Estimates for ideal, clean interfaces

estimated r2SCAN+rVV10 gives P6/mmm YCu5(11-21) on P6/mmm ZrB2(10-11) an ideal work of separation of 3.27 J/m².
estimated r2SCAN+rVV10 gives a fcc Pt(111)/orthorhombic ZrGe2(001) stack an ideal work of separation of 3.83 J/m².
estimated r2SCAN+rVV10 predicts that I41/amd CaCrO4(100) on P-31m InSiTe3(0001) has an ideal work of separation of 0.31 J/m².
estimated r2SCAN+rVV10 predicts that a CrB-type NiB(010)/orthorhombic Pb2OClF(010) stack (remark: this method failed a lab check: work of separation) has an ideal work of separation of 0.41 J/m².
estimated r2SCAN+rVV10 predicts that a tetragonal Ba2Nb5O9(001)/rhombohedral PdCoO2(0001) stack has an ideal work of separation of 3.57 J/m².
estimated r2SCAN+rVV10 gives P21/c MoO2(100) on Fm-3m K2Te(111) (remark: this method failed a lab check: work of separation) an ideal work of separation of 0.61 J/m².
estimated r2SCAN+rVV10 gives a L12 VRh3(100)/tetragonal K2HgO2(001) stack (remark: this method failed a lab check: work of separation) an ideal work of separation of 0.64 J/m².
estimated r2SCAN+rVV10 predicts that a body-centered tetragonal In(101)/cubic SrMg(111) stack has an ideal work of separation of 1.58 J/m².
estimated r2SCAN+rVV10 gives a trigonal La2O2Se(0001)/zircon-type YVO4(100) stack an ideal work of separation of 1.23 J/m².
estimated r2SCAN+rVV10 predicts that an orthorhombic Ru5Si3(100)/cubic NaCl(100) stack (remark: this method failed a lab check: work of separation) has an ideal work of separation of 0.63 J/m².
estimated r2SCAN+rVV10 gives a tetragonal CoPt(100)/cubic CoAl(100) stack an ideal work of separation of 4.56 J/m².
estimated r2SCAN+rVV10 predicts that a hexagonal CdSe(11-20)/SiO2(110) (I-42d) stack has an ideal work of separation of 0.58 J/m².
estimated r2SCAN+rVV10 gives an orthorhombic La3TaO7(001)/β-ZrMo2O8(001) stack an ideal work of separation of 1.16 J/m².
estimated r2SCAN+rVV10 predicts that Pb(111)/delafossite-structured PtCoO2(01−12) (remark: this method has passed no lab check, and failed one on pairs that react) has an ideal work of separation of 1.32 J/m².
estimated r2SCAN+rVV10 predicts that Pm-3m ScAl3(100) on I4/mmm TiGa3(001) has an ideal work of separation of 2.94 J/m².
estimated r2SCAN+rVV10 gives Pnma Cs2S(101) on Pnma TaVO5(100) an ideal work of separation of 0.68 J/m².